Machine-learning estimates, not calculations

{"compound": "LaH2 (110) on monoclinic Ga2O3 (100)", "method": "ML-estimated r²SCAN+rVV10", "remark": "this method failed a lab check: work of separation", "interfacial work of separation [J/m2]": 1.13}